Rough figures, taken from calculations and perturbed at random

Q: What does approximate HSE06 give for a vacancy of O next to a vacancy of O in alpha-Al2O3 (space group R-3c)?
A: The pair binding energy at total charge +2 is 0.39 eV.

Task: estimate the approximate HSE06 result for a complex of sulfur on the carbon site and a fluorine atom at an interstitial site in 4H-SiC.
Answer: +3/+1 thermodynamic level (from VBM) -0.15 eV

Q: What does approximate HSE06 give for one H atom in an interstitial position next to interstitial N in wurtzite GaN?
A: The position of the +1/0 level above the VBM is 1.93 eV.

Task: estimate the approximate HSE06 result for Ta occupying one Hf site adjacent to a single In atom replacing Hf in monoclinic HfO2 (space group P21/c).
Answer: equilibrium binding energy at the conduction band's bottom -0.22 eV

Task: estimate the approximate HSE06 result for substitutional S on the O site as a nearest neighbour of the C-on-Si substitution in α-quartz SiO2 (remark: C_Si–S_O(-2) can rearrange into a lower defect; some electrons of C_Si–S_O(-2) may be the host's own; C_Si–S_O can rearrange into a lower defect; the host may rearrange around C_Si–S_O(-2)).
Answer: -1/-2 level relative to the VBM 7.23 eV

Task: estimate the approximate HSE06 result for the Ta_Hf substitutional defect adjacent to the Y-on-Zr substitution in Hf0.5Zr0.5O2 in hafnia's polar orthorhombic form, with Hf and Zr in alternate (001) planes (remark: some electrons of Ta_Hf–Y_Zr(-3) may be the host's own).
Answer: fixed-charge binding energy for Ta_Hf(-2) + Y_Zr(-1) → Ta_Hf–Y_Zr(-3) 0.32 eV

Q: What does approximate HSE06 give for Si on Zr's site next to interstitial O in monoclinic ZrO2 (space group P21/c)?
A: The transition level above valence band (0/-2) is 2.63 eV.